Within ML-HSE06+SOC, Al₀.₀₆₂₅Ga₀.₉₃₇₅As₀.₃₁₂₅P₀.₆₈₇₅/AlGaP (Al fraction 0.5625) on GaAs(001) (remark: this method failed a lab check) is found to have a valence-band offset (Al₀.₀₆₂₅Ga₀.₉₃₇₅As₀.₃₁₂₅P₀.₆₈₇₅ minus Al₀.₅₆₂₅Ga₀.₄₃₇₅P) of 0.41 eV.

Within ML-r2SCAN+rVV10 with HSE06 band edges, rhombohedral BaTiO₃(112̄0) deposited on cubic CaO(100) is found to have a valence-band offset (BaTiO₃ minus CaO) of -1.25 eV.

La₂RuZn₄ (No. 129) was studied in ML-DFT-r2SCAN, where its plasma energy equals 2.52 eV.

Within ML-DFT-r2SCAN, the (01-12) surface of PbV4Te8 (R3m) is found to have a vacuum work function of 4.83 eV.

Within ML-DFT-HSE06, Na₂MnSe₂ (No. 72) is found to have a clamped-ion dielectric permittivity ε(∞) of 4.37.

Within ML-DFT-r2SCAN, BaLa₂CoS₅ (No. 72) is found to have an estimated band gap of 1.09 eV.

the RuTa/HfO₂ interface was studied in ML-DFT-r2SCAN (remark: a learned potential made the glass; this method failed a lab check), where its effective workfunction Φ_eff equals 3.92 eV.

Within ML-DFT-r2SCAN, Ho₅Mn₂In₃Te₁₀ (No. 14) (remark: 4f levels left out) is found to have an estimated band gap of 0.55 eV.

the CuAu(101)–ThO₂(111) interface was studied in ML-r2SCAN+rVV10 with HSE06 band edges, where its n-type SBH equals 2.87 eV.

ThPt₂Si₂ (No. 129) was studied in ML-DFT-r2SCAN, where its plasma energy equals 4.23 eV.

MgCa₇Mn₇RuO₂₂ (No. 8) was studied in ML-DFT-HSE06, where its estimated band gap equals 0.13 eV.

Within ML-r2SCAN+rVV10, C₁₂H₈N₂O₄S₂ (No. 15) is found to have a hole effective mass m_h* of 5.4 m_0.

RaTiAl₄Co₅Mo₂ (No. 191) was studied in ML-DFT-r2SCAN, where its modulus of rigidity equals 51 GPa.

The (100) surface of La4YC10 (Fmmm) was studied in ML-DFT-r2SCAN, where its vacuum work function equals 2.32 eV.

LaAg₃Sr (No. 11) was studied in ML-DFT-r2SCAN, where its plasma energy equals 2.75 eV.

a Pd₃Ge(110) slab (No. 140) was studied in ML-DFT-r2SCAN, where its vacuum work function equals 4.57 eV.

Zn₁₆Pt₆Au (No. 47) was studied in ML-DFT-r2SCAN, where its plasma energy equals 6.13 eV.

Aluminum vacancy hopping in Al₃NbO₇ (No. 63) (ion charge: 3, path: the easiest) was studied in ML-HSE06 on a learned potential's paths, where its migration barrier equals 1.42 eV.

A dilute Zr dopant in rhodium metal was studied in ML-DFT-r2SCAN, where its enthalpy of solution from the pure element equals -2.34 eV.

Within ML-DFT-r2SCAN, a-Si₀.₇₇B₀.₁Mg₀.₀₇P₀.₀₆OxNy (N/(N+O) = 0.07) (remark: a learned potential made the glass) is found to have a static dielectric constant ε_0 of 4.36.

Within ML-DFT-r2SCAN, ordered Ba₀.₂₅Sr₅.₇₅SnO₈ (No. 65) is found to have a ΔE_f of -2.77 eV per atom.

K₄Ba₄Rh₂Au (No. 59) was studied in ML-r2SCAN, quasi-harmonic to first order, where its direction-averaged linear expansion coefficient α_L(300 K) computed with the r2SCAN functional equals 23.9 10⁻⁶/K.

Within ML-DFT-HSE06, MnTe₂O₅ (No. 60) is found to have an estimated band gap of 3.01 eV.

K₃Ca₂NiO₆ (No. 12) was studied in ML-DFT-r2SCAN, where its hole effective mass m_h* equals 4.2 m_0.